Surrogate-model predictions

ML-HSE06 run on wurtzite GaN, nearest-neighbour pair of the Y-on-Ga substitution and an interstitial F atom (remark: shallow levels aren't counted) finished: ε(+1/0) referenced to the valence band edge = 0.62 eV
ML-predicted HSE06 run on sapphire (Al2O3), one Li atom in place of a host Al atom in the first coordination shell of substitutional La on the Al site (remark: shallow levels aren't counted) finished: +1/0 transition level relative to the CBM (downward) = 7.15 eV
ML-estimated HSE06 run on 4H-SiC, nearest-neighbour configuration of Br on the C sublattice and S on the C sublattice finished: energy lowering upon pairing, Br_C(+3) + S_C(+2) → Br_C–S_C(+5) = -2.33 eV
ML-predicted HSE06 run on c-In2O3, C on O's site next to interstitial Na finished: reaction energy gain for C_O(+6) + Na_i(+1) → C_O–Na_i(+7) = -1.76 eV
ML-r2SCAN run on AlN, substitutional Sr on the Al sublattice diffusing with a Al vacancy in the -4 charge state, wurtzite finished: migration barrier = 2.87 eV
ML-HSE06 run on o-HfO2 (Pca21), W_Hf-Y_Hf pair (remark: shallow levels aren't counted) finished: -5/-7 thermodynamic level (from VBM) = 5.89 eV
estimated HSE06 run on silicon, Ge at a site normally held by Si and the Mn interstitial on neighbouring sites (remark: shallow levels aren't counted) finished: energy of the +2/+1 transition above the valence band top = 0.34 eV
ML-estimated HSE06 run on Ga2O3, interstitial Cr atom, q = +1, β-phase finished: energy barrier for diffusion (excluding formation) = 0.32 eV